{"compound": "K2SrCeS4", "space_group": "P2/m, no. 10", "method": "ML-HSE", "estimated electronic band gap [eV]": 2.2}
{"compound": "HfPu2O6", "space_group": "P-3m1, no. 164", "method": "ML-HSE", "estimated electronic band gap [eV]": 2.7}